1. dysprosium trihydride (DyH3) (P-3c1): ML-DFT-r2SCAN (remark: 4f levels left out) estimated electronic band gap 0.00 eV
2. copper zinc germanium selenide (Cu2ZnGeSe4) (Pmm2): ML-r2SCAN+rVV10, quasi-harmonic to first order α_V/3 at 300 K (r2SCAN) 9.7 ppm/K